Surrogate-model predictions

| formula | symmetry | system | method | result |
|---|---|---|---|---|
| bixbyite In2O3 | Ia-3 | Hf on In's site next to Sn on In's site | ML-estimated HSE06 hybrid DFT | binding energy of the complex for (Hf_In–Sn_In)^2+ formed from Hf_In^+ + Sn_In^+ (positive means attraction) -0.34 eV |
| zinc-blende GaAs | - | N–F complex (N_As–F_As) | ML-HSE06 hybrid DFT | binding energy of the complex for neutral defects (positive means attraction) 0.5 eV |
| low quartz (SiO2) | - | Li–As complex (Li_Si–As_O) | ML-HSE06 hybrid DFT | binding energy of the complex for (As_O–Li_Si)^3- formed from As_O^- + Li_Si^2- (positive means attraction) 1.37 eV |
| baddeleyite (ZrO2) | - | N–Be complex (N_O–Be_Zr) | ML-predicted HSE06 hybrid DFT | binding energy of the complex for (Be_Zr–N_O)^0 formed from Be_Zr^2- + N_O^2+ (positive means attraction) 2.21 eV |